Predictions of a model fitted to DFT (not simulated directly)

When Si(111) covered by HfCo, with interfacial S is calculated with ML-r²SCAN with HSE06 band edges (remark: this method failed a lab check), the n-type barrier height is 0.40 eV.

When CaNi2GaSi (I4mm) is calculated with ML-r²SCAN, the G is 44.6 GPa.

When BaAg3Al2 (P6/mmm) is calculated with ML-r²SCAN+rVV10, the predicted band gap E_g is 0.00 eV.

We ran ML-r²SCAN on Be2Sc2Si2O (I4/mmm) and found that its G is 76 GPa.

We ran ML-r²SCAN on an amorphous SiO2/HfO2 gate stack with 75% W–25% B oxide dipole layer (remark: a learned potential made the glass; this method failed a lab check; the HfO2 is largely crystalline) and found that its threshold voltage shift is -0.209 V.

We ran ML-r²SCAN on Ba3Cu4As4 (Pmma) and found that its G is 32.0 GPa.

When the a-Ta0.6Zn0.4O1.63N0.18/GaN heterojunction is calculated with ML-r²SCAN with hybrid band edges (remark: a learned potential made the glass; this method failed a lab check), the E_c(Ta0.6Zn0.4O1.63N0.18) - E_c(GaN) is 1.29 eV.

We ran ML-r²SCAN on amorphous Si55Mg28Ti17 oxynitride with 31% N (remark: a learned potential made the glass) and found that its formation energy per atom is -2.33 eV atom⁻¹.

When MgIn6Sn2 (P-3m1) is calculated with ML-r²SCAN, the ΔE_f is 0.03 eV atom⁻¹.

We ran ML-r²SCAN, without spin-orbit coupling, over all directions on Sr5ZnGa6S15 (R3) and found that its electron effective mass m* is 0.38 m_0.

We ran ML-r²SCAN+rVV10 on single-layer BiOI supported on Nb2CS2 and found that its unrelaxed W_sep is 0.26 J m⁻².

We ran ML-r²SCAN+rVV10 on In5Te (C2/m) and found that its bulk modulus is 38.5 GPa.

When (BrOF2)(AsF6) (Pna2_1) is calculated with ML-r²SCAN, the r2SCAN-calculated ε_inf is 2.22.

When AlGaN2(000-1) covered by ErSb is calculated with ML-r²SCAN with HSE06 band edges (remark: this method failed a lab check; 4f levels left out), the n-type barrier height is 1.75 eV.

We ran ML-r²SCAN+rVV10 on melt-quenched amorphous 58.1B2O3·32.4La2O3·9.5SiO2 (remark: a learned potential made the glass) and found that its formation energy per atom is -3.07 eV atom⁻¹.

When a neutral missing Co atom (VCo) in Co6Ge5 (C2/m) (Co-rich) is calculated with ML-r²SCAN, the E_f is 0.24 eV.